# Predictions of a model fitted to DFT for possibly hypothetical materials

Formula & Space group & Method & Result \\
\hline
Sr5V3Se12Cl & P63/m, No. 176 & ML-DFT (r2SCAN) & electron Fröhlich coupling constant 4.3 \\
Si8Ni3Sb4Pd & P1, No. 1 & ML-r2SCAN+rVV10 & RMS Fermi velocity 4.46 ×10⁵ m/s \\
V2P3 & C2/m, No. 12 & ML-r2SCAN+rVV10 & elastic stiffness constant C44 141.5 GPa \\
Hf5CuAgSnRu6 & Pma2, No. 28 & ML-DFT (r2SCAN) & elastic stiffness constant C44 85.5 GPa \\
Bi7Te8AsBr8 & P-31m, No. 162 & ML-r2SCAN shifted to the HSE06 gap + spin-orbit coupling & n_o(589 nm) 4.27 \\
Co2Ni4AgW & P42/mnm & ML-DFT (r2SCAN) & density of states at the Fermi level 0.624 per eV per atom \\
Pd2Si(11-21)/CuSe2(010) & - & ML-r2SCAN+rVV10 & minimum distance across the interface d_min 2.31 Å \\
NiAlO(AsO4) & Pnma, No. 62 & ML-hybrid DFT (HSE06) & electronic polarisability 9.1 Å³ per formula unit \\